Output of a DFT surrogate for known or invented materials (not simulated directly).

[an ML model of a dielectric-dependent hybrid+SOC] CaSnO3/Ca0.5Pb0.5Sn0.5Ti0.5O3 on K0.5Ag0.5Ta0.25Nb0.75O3(001) (remark: this method failed a lab check): conduction band offset ΔE_c (positive if lower in the first layer) = 0.4 eV
[an ML model of a dielectric-dependent hybrid+SOC] strontium hafnate/silver niobate heterojunction, (001) orientation, at the in-plane lattice constant of PbHfO3 (remark: this method failed a lab check): conduction band offset ΔE_c (positive if lower in the first layer) = -2.9 eV
[an ML model of a dielectric-dependent hybrid+SOC] strontium zirconate/Ca0.5Pb0.5SnO3 heterojunction, (001) orientation, at the in-plane lattice constant of Ba0.5Ca0.5SnO3 (remark: this method failed a lab check): conduction band offset ΔE_c (positive if lower in the first layer) = -1.5 eV
[an ML model of a dielectric-dependent hybrid+SOC] β-Al0.75In0.25GaO3/β-Al0.75Ga1.25O3 heterojunction, (−201) orientation, at the in-plane lattice constant of β-Al1.25Ga0.75O3 (remark: this method failed a lab check): conduction band offset ΔE_c (positive if lower in the first layer) = 0.2 eV
[an ML model of a dielectric-dependent hybrid+SOC] β-Al0.5In0.25Ga1.25O3/β-Al0.75Ga1.25O3 heterojunction, (001) orientation, at the in-plane lattice constant of β-Al1.25In0.25Ga0.5O3 (remark: this method failed a lab check): conduction band offset ΔE_c (positive if lower in the first layer) = 0.5 eV
[an ML model of a dielectric-dependent hybrid+SOC] β-AlIn0.25Ga0.75O3/β-Al1.25In0.5Ga0.25O3 on β-Al0.25Ga1.75O3(001) (remark: this method failed a lab check): conduction band offset ΔE_c (positive if lower in the first layer) = -0.1 eV
[an ML model of a dielectric-dependent hybrid+SOC] Ba0.5Ca0.5Zr0.5Hf0.5O3/Ba0.5Sr0.5Zr0.75Sn0.25O3 on KTa0.5Nb0.5O3(001) (remark: this method failed a lab check): conduction band offset ΔE_c (positive if lower in the first layer) = 0.3 eV
[an ML model of a dielectric-dependent hybrid+SOC] β-Al1.25In0.25Ga0.5O3/β-Al0.25Ga1.75O3 heterojunction, (001) orientation, at the in-plane lattice constant of β-Ga2O3 (remark: this method failed a lab check): conduction band offset ΔE_c (positive if lower in the first layer) = -0.5 eV
[an ML model of a dielectric-dependent hybrid+SOC] SrZr0.25Hf0.75O3/strontium stannate heterojunction, (001) orientation, at the in-plane lattice constant of GdScO3 (remark: this method failed a lab check): conduction band offset ΔE_c (positive if lower in the first layer) = -2.0 eV
[an ML model of a dielectric-dependent hybrid+SOC] PbZr0.25Hf0.75O3/LaSc0.5In0.5O3 heterojunction, (001) orientation, at the in-plane lattice constant of BaSnO3 (remark: this method failed a lab check): conduction band offset ΔE_c (positive if lower in the first layer) = 2.1 eV
[an ML model of a dielectric-dependent hybrid+SOC] β-Al0.75Ga1.25O3/β-Al0.5In0.5GaO3 heterojunction, (−201) orientation, at the in-plane lattice constant of β-AlGaO3 (remark: this method failed a lab check): conduction band offset ΔE_c (positive if lower in the first layer) = -0.6 eV
[an ML model of a dielectric-dependent hybrid+SOC] AgNb0.5Sb0.5O3/LaSc0.5Lu0.5O3 heterojunction, (001) orientation, at the in-plane lattice constant of SrTiO3 (remark: this method failed a lab check): conduction band offset ΔE_c (positive if lower in the first layer) = 3.1 eV